Predictions of a model fitted to DFT for possibly hypothetical materials (not simulated directly).

ML-r2SCAN run on Sr2ZrBi2B2PdO12 [R3] finished: electron effective mass = 2.33 m_0
ML-HSE06 + SOC run on ZnS0.25Te0.75/ZnS0.375Te0.625 on InP(001) (remark: this method failed a lab check) finished: Ec(ZnS0.375Te0.625) - Ec(ZnS0.25Te0.75) = -0.08 eV
ML-HSE06 run on cubic CdBa3S4 [P-43m], antisite S on the Ba sublattice (remark: further charges may be stable) finished: trap level Et − Ev (+/0) = 0.88 eV
ML-r2SCAN+rVV10 run on rhombohedral LiSnBi3 [R-3m] finished: free-carrier plasma frequency = 4.29 eV
ML-HSE06 + SOC run on Al0.9375Ga0.0625As/InAs on GaAs0.375P0.625(110) (remark: this method failed a lab check) finished: Ec(InAs) - Ec(Al0.9375Ga0.0625As) = -0.64 eV
ML-HSE06 run on triclinic C32H28F6N8O4Mg [P-1], missing F atom (remark: further charges may be stable) finished: trap level Et − Ev (+/0) = 1.03 eV
ML-r2SCAN with HSE06 band edges run on Hf2Pd/Si (100) stack, with interfacial Sc (remark: this method failed a lab check) finished: electron barrier height = 0.27 eV
ML-r2SCAN+D3 run on amorphous As34Te37Se29 (remark: a learned potential made the glass) finished: energy of formation (E_form) = 0.06 eV/atom
ML-r2SCAN+rVV10 run on cubic ZnSe (100)/cubic InP (110) (remark: this method failed a lab check) finished: work per unit area to separate the interface into two free surfaces = 0.99 J/m2
ML-HSE06 run on orthorhombic Ag3NbO2S2 [Cmm2], antisite Ag on the Nb sublattice (remark: further charges may be stable) finished: trap level Et − Ev (+/0) = 0.25 eV
ML-r2SCAN+rVV10 run on bilayer HfSiTe (remark: this method failed a lab check) finished: energy per unit area required to separate the layers = 0.442 J/m2
ML-r2SCAN with HSE06 band edges run on orthorhombic Y3Ta9Al2ZnO22 [Imma], N substitutional on O, in the growth that favours it most (remark: further charges may be stable) finished: defect formation energy at mid-gap = 0.47 eV
ML-r2SCAN+rVV10 with HSE06 band edges run on Sn(100) on KCl(110) (rock salt structure) finished: electron barrier height = 2.94 eV
ML-r2SCAN+U and HSE06 run on tetragonal Sr2NbPO6 [I4/m] finished: high-frequency dielectric constant = 4.52
ML-r2SCAN run on cubic HfZrFeIr [F-43m], (110) surface plane finished: workfunction = 4.11 eV
ML-r2SCAN run on hexagonal LaGaGe [P6_3/mmc] finished: estimated band-gap energy = 0.00 eV
ML-r2SCAN run on cubic LiCaRhH6 [F-43m] finished: high-frequency dielectric constant = 4.08
ML-r2SCAN run on CdNi3P8O16 [P2] finished: static dielectric constant κ = 7.1
ML-r2SCAN run on rhombohedral Ag2GaAlO4 [R-3m] finished: formation enthalpy = -1.77 eV/atom
ML-HSE06 run on cubic ScNiSb [F-43m], Sn substitutional on Sb (remark: further charges may be stable) finished: trap level Et − Ev (0/−) = 0.02 eV
ML-r2SCAN with HSE06 band edges run on PdZrO3 [P21/m], Br on Pd's site (remark: further charges may be stable) finished: trap level Et − Ev (+/0) = 1.45 eV
ML-DD-RSH-CAM run on monoclinic arsenious sulfide [P2_1/c], Ge substitutional on S (remark: further charges may be stable) finished: trap level Et − Ev (0/−) = 2.00 eV
ML-r2SCAN run on monoclinic Na3ScSe3 [P2_1/c], (001) surface plane finished: surface energy γ = 0.29 J/m2
ML-r2SCAN+U run on ZrTiVO6 [Aem2] finished: hole effective mass = 8.0 m_0
ML-r2SCAN run on calcite-type thulium orthoborate finished: static dielectric constant κ = 11.3
ML-r2SCAN+rVV10 run on tetragonal tantalum tetraboride [P4/mbm], (201) surface plane finished: surface energy γ = 2.35 J/m2
ML-r2SCAN+rVV10 run on monoclinic S6O2F4 [P2_1/c], (20-1) surface plane finished: surface energy γ = 0.16 J/m2
ML-r2SCAN with HSE06 band edges run on scheelite-type rubidium metaperiodate, F substitutional on O (remark: further charges may be stable) finished: trap level Et − Ev (+/0) = 2.42 eV
ML-r2SCAN+rVV10 run on tetragonal K3RbMg8Te4Se6 [P-4m2] finished: hole effective mass = 1.01 m_0
ML-r2SCAN run on crystalline Hf3NiC4 gate electrode on ZrO2, with 2 O/nm² at the interface (remark: a learned potential made the glass; this method failed a lab check) finished: gate electrode EWF = 3.58 eV
ML-r2SCAN run on tetragonal La2MgSi3Al4 [P-4m2] finished: free-carrier plasma frequency = 4.53 eV
ML-r2SCAN+U run on LaFe2Co2BO8 [Cmcm] finished: incompressibility = 168 GPa